Please note that all values here are machine-learned estimates of the indicated method's results, not actual calculations or measurements. Some random noise has been added.

For a system consisting of the Cr interstitial bound to the Zn3V complex in germanium (remark: all defects neutral), the ML-HSE06 interstitial trapping energy is 1.8 eV.
ML-r2SCAN+rVV10 impurity-modified work of separation for Pd(111) on BeAl2O4(100) (olivine structure) with a sheet density of 6.9e14 O atoms per cm² between them (remark: this method failed a lab check: a work of adhesion's change between two substrates): 1.3 J/m².
The ML-r2SCAN prediction for the relaxed work of separation (impurity left on the energetically preferred surface) of Cu(111)/ZrO2-ended BaZrO3(001) (cubic perovskite structure) with 1.9e14 atoms/cm² of O between film and substrate (remark: not checked against measurements) is 0.99 J/m².
Property: neutral-state binding energy; system: a single N interstitial directly beside the Ga-on-Si substitution in SiGe, ordered as zinc blende (the real alloy is random); ML-HSE06 value: 0.7 eV.
In the case of the nearest-neighbour configuration of a single Cu atom replacing Ga and the Ga monovacancy in GaAs (F-43m), the association energy (energy released on pairing, with all species neutral) from ML-HSE06 is 0.5 eV.
The ML-r2SCAN relaxed work of separation for a film of Tl(0001) on α-cristobalite-type SiO2(001) with 2.5e14 atoms/cm² of N at the interface (remark: not checked against measurements) is 1.8 J/m².
The ML-HSE06 result for the pairing energy (isolated neutral defects minus neutral pair, positive if bound) of the Cu_i defect directly beside interstitial Co in Ge (Fd-3m) is 0.6 eV.
With exchange and correlation described by ML-r2SCAN, the bulk-to-interface transfer energy (dopant energy at the best interface site minus that in the semiconductor) for a single Zr interstitial placed at the Na-on-Ge(111) interface (remark: an idealized interface) is -1.9 eV.
In ML-r2SCAN, the segregation energy (final minus initial energy as the dopant leaves the semiconductor interior for the best interface site) associated with Zn occupying one Ge site at the buried interface of In-covered Ge(110) (remark: an idealized interface) is about -0.85 eV.
For reference, the ML-HSE06 binding energy for a defect pair in SiGe (F-43m) with substitutional In on the Si site next to an extra W atom between lattice sites (remark: all defects neutral) is 1.1 eV.
The ML-r2SCAN value of the relaxed work of adhesion for the Ti(0001)/ZnF2(100) (rutile structure) interface after the addition of 8.2e14 atoms/cm² of Cl (remark: not checked against measurements) is 0.5 J/m².
According to ML-r2SCAN, the segregation energy per dopant atom for the Na interstitial at the buried interface of TaIr3-covered Si(001) (remark: an idealized interface) equals -0.6 eV.
Based on ML-HSE06, the defect-pair binding energy (all species neutral, positive for attraction) for a complex of Ti occupying one Ge site and a single Mn interstitial at nearest-neighbour separation in Ge is estimated at 2.8 eV.
Evaluating the interface segregation energy for interstitial Mo at the interface of SrGe (relaxed from COD 2311053) on Si(110) (remark: an idealized interface) with ML-r2SCAN gives -1.4 eV.
Evaluating the attachment energy (one extra neutral interstitial joining a neutral cluster, positive if bound) for an interstitial Al atom added to a monovacancy with one Be substituted in its first shell in silicon with ML-HSE06 gives about 5.44 eV.
